# A fitted model's guesses for materials that may not exist

Q: What does ML-DFT-r2SCAN give for the Na₃BTe₃(111̄) surface (No. 15) (from the bulk band edges)?
A: The E_vac − E_VBM is 4.6 eV.

Q: What does ML-r²SCAN+rVV10 give for the (100) surface of BaCuSe3 (P21)?
A: The electron work function is 4.7 eV.

Task: estimate the ML-DFT-r2SCAN result for Al₄GeO₄ (No. 36).
Answer: G-modulus 49 GPa

Task: estimate the ML-r²SCAN+rVV10 result for amorphous Ge₁₈Te₄₁Se₄₁ (at.%) (remark: a learned potential made the glass).
Answer: formation energy per atom (E_form) 0.0 eV per atom

Q: What does ML-DFT-r2SCAN give for Sm and O on each other's sites in Sm₂GeO₅ (No. 14) (charge: 0)?
A: The antisite pair formation energy (nearby sites) is 9.0 eV.

Task: estimate the ML model of a dielectric-dependent hybrid+SOC result for the interface of β-Al₀.₂₅In₀.₂₅Ga₁.₅O₃ with β-(AlₓIn₁₋ₓ)₂O₃ (x = 0.75) on β-Ga₂O₃(010) (remark: this method failed a lab check).
Answer: Ec(β-Al₁.₅In₀.₅O₃) - Ec(β-Al₀.₂₅In₀.₂₅Ga₁.₅O₃) 0.8 eV

Task: estimate the ML-r²SCAN, quasi-harmonic to first order result for Sm2Ir2Cu (Immm).
Answer: average linear CTE at 300 K (r2SCAN) 10 ×10⁻⁶ K⁻¹

Q: What does ML-DFT-r2SCAN give for the Ru₂BiHf(101) surface (No. 123)?
A: The surface energy γ is 1.2 J m-2.

Task: estimate the ML-DFT-r2SCAN result for W and Fe on each other's sites in Fe₃WSi₂ (No. 123) (charge: 0).
Answer: antisite pair formation energy (nearby sites) 1.1 eV

Task: estimate the ML-DFT-r2SCAN result for the Rh₂Pt₄Ni₂Co(110) surface (No. 139).
Answer: electron work function 5.1 eV

Q: What does ML-r²SCAN+rVV10 give for Nb2SiO7 (C2/c)?
A: The formation enthalpy is -2.9 eV per atom.

Q: What does ML-DFT-r2SCAN give for the BrF₅(101) surface (No. 62)?
A: The surface energy γ is 0.0 J m-2.

Q: What does ML-DFT-r2SCAN give for the (110) surface of KBe2P3O10 (C2/c) (from the bulk band edges)?
A: The E_vac − E_VBM is 8.0 eV.

Q: What does ML-r²SCAN+rVV10 give for the SnIn₂BaSb₄(102) surface (No. 121)?
A: The E_vac − E_VBM is 4.3 eV.

Task: estimate the ML-r²SCAN+rVV10 with HSE06 band edges result for the δ-NbN(100)/tetragonal SrHBr(001) interface (remark: this method failed a lab check).
Answer: φBn 0.7 eV

Q: What does ML-DFT-r2SCAN give for the TaBaKO₄(001) surface (No. 107)?
A: The E_vac − E_VBM is 3.9 eV.

Task: estimate the ML-r²SCAN+D3 result for amorphous Mg₁₅Ge₂₀Sb₃₃Se₃₂ (at.%) (remark: a learned potential made the glass).
Answer: predicted band gap Eg excluding band-tail states 1.4 eV

Task: estimate the ML-DFT-r2SCAN result for Ca₃GeO₅ (No. 108).
Answer: effective hole mass 2.0 m_e

Task: estimate the ML-r²SCAN+rVV10 result for the Pd(111)/rhenium trioxide-type ReO₃(110) interface (remark: this method failed a lab check).
Answer: ideal work of separation 0.7 J m-2

Task: estimate the ML-DFT-r2SCAN result for Br solute in Pt at 650 K.
Answer: Gibbs energy of GB segregation -1.0 eV

Task: estimate the ML-r²SCAN with HSE06 band edges result for a vacant O site (Va(O)) in IrAsO (No. 198) (remark: further charges may be stable).
Answer: (0/−) defect level above the top of the valence band 1.8 eV

Task: estimate the ML model of a dielectric-dependent hybrid+SOC result for the interface of KNbO₃ with KTaₓNb₁₋ₓO₃ (x = 0.5) on PrScO₃(001) (remark: this method failed a lab check).
Answer: Ev(KNbO₃) - Ev(KTa₀.₅Nb₀.₅O₃) 0.1 eV

Q: What does ML-DFT-r2SCAN give for CuY₂Ge (No. 38)?
A: The predicted band gap Eg is 0.0 eV.

Task: estimate the ML-DFT-HSE06 result for the Zn₁₂Mg₃CaS₁₆(110) surface (No. 217) (from the bulk band edges).
Answer: E_vac − E_VBM 6.8 eV

Q: What does ML-r²SCAN+rVV10 give for amorphous (Ta₂O₅)₀.₆₉₅(HfO₂)₀.₂₅₄(SiO₂)₀.₀₅₁ (remark: a learned potential made the glass)?
A: The density is 7.6 g cm⁻³.

Q: What does ML-r²SCAN+rVV10 give for a neutral La vacancy in La6Ge2SiS3 (C2/m) (La-rich)?
A: The defect formation energy is 5.1 eV.

Task: estimate the ML-DFT-r2SCAN result for AlMg₄ (No. 87).
Answer: plasma energy 7.7 eV

Q: What does ML-DFT-r2SCAN give for Sn₂Tl₂Si₂O₇ (No. 160)?
A: The effective hole mass is 3.0 m_e.

Q: What does ML-r²SCAN with HSE06's shift give for amorphous Ge30Zn5Sb5S60 (remark: a learned potential made the glass; this method failed a lab check)?
A: The predicted Tauc optical gap is 2.0 eV.

Q: What does ML-r²SCAN+rVV10 with HSE06 band edges give for the TiC(100)/ML WSi₂N₄ contact (remark: this method failed a lab check)?
A: The φBn is 1.4 eV.

Task: estimate the ML-r²SCAN+rVV10 result for amorphous (Na₂O)₀.₆(SnO₂)₀.₂₇₂(SiO₂)₀.₀₈(WO₃)₀.₀₄₈ (remark: a learned potential made the glass).
Answer: density 3.9 g cm⁻³

Task: estimate the ML-DFT-PBEsol result for Pd₂Mg₃Ca (No. 191).
Answer: bulk modulus B0 61 GPa